Estimates, from a fitted model

# ML-estimated band gap [electron-volts]; ML-estimated bulk modulus [GPa]; ML-estimated atomic volume Ω [Å³]; ML-estimated energy of formation [eV atom⁻¹]; ML-estimated Debye temperature [kelvins]
KTe2As, 0.8, 19.7, 34, -0.50, 160
Sb2Se2.84S0.16, 1.2, 29.4, 27, -0.26, 170
BiOsSe (P2_1/c, monoclinic), 0.32, 120, 21, -0.12, 280
BaCu(IO3)4, 2.4, 35.5, 16.0, -0.80, 230
Cu1.95Li0.05SnS3, 1.1, 68, 20, -0.44, 280
Bi2Te0.36Se2.64, 0.31, 42.0, 29, -0.28, 180
Sr1.89La1.11Ge0.63Sb2.37Se8, 1.1, 37.2, 28, -1.17, 210
In0.4As1.6CuS3.5, 1.5, 31.7, 21, -0.29, 240
Sn0.3Ti0.7O2, 3.2, 205, 10.9, -2.86, 680
Hf6Si3Pt2Br12, 1.3, 39.9, 25, -1.23, 180
K4Tb3Hg14Te9Au9, 0.74, 41.9, 27, -0.49, 130
Rb3NaDyFeCl9, 3.1, 23.6, 28, -2.14, 200
GaP0.78As0.22, 2.1, 83, 21, -0.49, 410
BaAg2Ge0.6Sn0.4S4, 2.0, 43.6, 24, -0.90, 210
Bi4Ge0.4Si2.6O12, 4.3, 71, 14.3, -2.14, 360
Y0.99Eu0.01PO4, 8.6, 145, 12.0, -3.43, 560
In0.85CuSe2Ga0.15 (I-42d, tetragonal), 1.1, 57, 24, -0.52, 230
Eu2CrNiO6, 1.3, 173, 11.2, -2.68, 430
CsCe3GeS7, 2.4, 46.7, 26, -1.93, 240
Al0.64In0.13Ga0.23N0.96Se0.04, 3.9, 179, 11.5, -1.20, 680
Ca2.7Pb0.3Mn2O7, 1.4, 159, 11.1, -2.54, 540
Rb2Mn2Fe3Br12, 3.2, 15.4, 30, -1.20, 140
Sr2As2Se3O2, 1.9, 36.0, 23, -1.59, 220
YCuTeS (Pbca, orthorhombic), 1.4, 60, 23, -1.32, 240